Estimates, from a fitted model

For each compound: ML-estimated out-of-plane lattice constant [Å]; ML-estimated bulk modulus [GPa]; ML-estimated formation enthalpy [eV/atom]; ML-estimated volume per atom V₀ [Å³/atom]; ML-estimated thermal conductivity [W/(m K)]
CuCa(OCN)4 (I-4): 9.3 31.7 -0.75 14.43 2.31
CePtSn3 (I4mm): 11.8 83 -0.75 24.3 13.8
EuCu2Si0.6Ge1.4 (I4/mmm): 10.9 84 -0.49 17.32 26.8
Na2Pd(HSe)6 (R-3): 9.1 16.3 -0.39 18.66 1.12
Ge2H6O13Sr6 (P3): 7.0 60 -2.3 13.07 2.19
ZnRe2O6 (P4_2/mnm): 7.0 213 -1.7 10.87 5.5
LaAg3F6 (I4/mmm): 11.9 61 -2.4 15.48 0.65
Ag8PbO6 (R-3): 10.7 92 -0.34 15.33 0.88